ZrMoCu (space group P4/nmm) by ML-r²SCAN -> formation enthalpy -0.1 eV/atom
Ca₃Pa₆V₂N₃ (space group P2₁/m) by ML-r²SCAN -> G 35 GPa
BaRaCa5Te7 (space group P4/n) by ML-r2SCAN+rVV10 -> valence-band hole effective mass 0.8 m₀
ordered Mg₀.₂Cd₀.₈Se(100) slab (space group I4̄) by ML-r2SCAN+rVV10 -> E_vac − E_VBM 6.1 eV
GdBiFe₂S₆ (space group Pmn2₁) by ML-r²SCAN -> predicted band-gap energy 0.6 eV
C₁₀H₅Ag₂N₃O₄ (space group Cc) by ML-r2SCAN+rVV10 -> K_0 29 GPa
Fm-3m Ag(111) on Pm-3m UO3(110) by ML-r2SCAN+rVV10 with HSE06 band edges (remark: this method failed a lab check) -> n-type barrier height 0.5 eV
Zn₂GaTaO₆ (space group R3) by ML-DD-r2SCANH with spin-orbit coupling -> predicted band-gap energy 5.7 eV
BiFe₃O₆ (space group P2₁2₁2₁) by ML-HSE06 -> predicted band-gap energy 3.1 eV
In₂Cu₃Si₂AgSe₈ (space group I4̄2m) by ML-r2SCAN+rVV10 (remark: without LO-TO splitting) -> ω_max(Γ) 437 cm⁻¹
In0.375Al0.625As0.875P0.125/AlAs on Ge(110) by ML-HSE06 with spin–orbit coupling (remark: this method failed a lab check) -> valence band lineup (In₀.₃₇₅Al₀.₆₂₅As₀.₈₇₅P₀.₁₂₅ measured from AlAs) 0.3 eV
C₁₄H₁₀Na₂N₆Te (space group Pc) by ML-r2SCAN+rVV10 -> valence-band hole effective mass 5 m₀
Sr₃InSb₂P(100) slab (space group Cmce) by ML-r2SCAN+rVV10 -> surface energy γ 0.6 J m-2
a-Te₀.₆₂Hf₀.₃₈O₂ by ML-r²SCAN (remark: a learned potential made the glass) -> static dielectric constant 17
Y₆MnSi₂S₁₄ (space group P3), interstitial manganese (Mnᵢ) diffusion, ion charge: 3, path: the easiest by ML-r2SCAN on a learned potential's paths -> barrier height for migration 1.1 eV
W (space group Im3̄m), dilute Ir solute by ML-r²SCAN -> heat of solution ΔH_sol from the pure element 0.7 eV
RhO₂/Ga₂AsP (001) Schottky contact by ML-r²SCAN -> interfacial energy σ -2.7 J m-2
Sc₂Ir(001) slab (space group Pnma) by an ML model of the study of adsorption in HSE06+D4 (starting from r2SCAN+rVV10's structures) -> adsorption energy of carbon from HSE06 with the D4 dispersion correction 1.8 eV
Mn₂IrRu (space group P6̄2m) by ML-r²SCAN -> formation enthalpy -0.2 eV/atom
InAs₁₋ₓSbₓ (x = 0.0625)–In₀.₇₅Ga₀.₂₅As₀.₈₇₅P₀.₁₂₅ heterointerface on In₀.₃₁₂₅Ga₀.₆₈₇₅As₀.₆₂₅Sb₀.₃₇₅(001) by ML-HSE06 with spin–orbit coupling (remark: this method failed a lab check) -> conduction band lineup (In₀.₇₅Ga₀.₂₅As₀.₈₇₅P₀.₁₂₅ measured from InAs₀.₉₃₇₅Sb₀.₀₆₂₅) 0.1 eV
ordered Mg₀.₁₂₅Zn₀.₈₇₅(111) slab (space group Fm3̄m) by ML-r²SCAN -> adsorption energy of NH₃ calculated with the r²SCAN functional -0.6 eV
Hf₃Fe₉Si₆Ge (space group Cmcm) by ML-GGA-PBEsol -> K_0 222 GPa
Mg₂Ga₄FeAg₁₄Sn₄ (space group Cmmm) by ML-HSE06 -> predicted band-gap energy 0.0 eV
NaMgICl₂ (space group Pnma) by ML-DD-RSH-CAM with spin-orbit coupling -> predicted band-gap energy 6.1 eV
amorphous tantalum strontium oxide (Sr/(Ta+Sr) = 0.14) by ML-r2SCAN with HSE06's shift (remark: a learned potential made the glass; this method failed a lab check) -> predicted Tauc optical gap 4.7 eV
amorphous Hf73Ta16Zr11 oxide by ML-r2SCAN+rVV10 (remark: a learned potential made the glass) -> tensile modulus 142 GPa
a-AlZrOxNy (Al:Zr = 79:21, O:N = 71:29) by ML-r²SCAN (remark: a learned potential made the glass) -> static dielectric constant 13
hexagonal VP (101̄0)/cubic C (100) interface, fit 2 by ML-r2SCAN+rVV10 with HSE06 band edges (remark: this method failed a lab check) -> n-type barrier height 4.2 eV
film of cubic LiI (100) on tetragonal CrO₂ (110) by ML-r2SCAN+rVV10 (remark: this method failed a lab check) -> interfacial work of separation 0.8 J m-2
K₂MoO₄(001) slab (space group I4/mmm) by ML-r²SCAN -> E_vac − E_VBM 4.3 eV
Ba5CeCd2Mo2As8 (space group R-3m) by ML-r²SCAN -> predicted band-gap energy 0.0 eV
Cs₃K₂NpO₆ (space group C2/m) by ML-r²SCAN -> static ε_r 11